Machine-learning estimates, not calculations

P63/mmc Mg(10-11) on I4/mmm K2MgH4(001) by ML-estimated r²SCAN+rVV10 (remark: this method failed a lab check: work of separation) → work of interfacial separation 0.32 J/m²
Ca3WO6(001) on top of cubic ZnS(110) by ML-estimated r²SCAN+rVV10 → work of interfacial separation 1.18 J/m²